Approximate values from a learned model:

formula  symmetry  method  intrinsic resistivity at 300 K [μΩ·cm]
Sr2Ca6Zn9Co3  Immm, no. 71  ML-r2SCAN  58
ScPdGe3  I4mm, no. 107  ML-r2SCAN  33.9
Mg5Cd2In5  C2/m, no. 12  ML-r2SCAN  11.7
Pt3Ge  Pnma, no. 62  ML-r2SCAN  43.9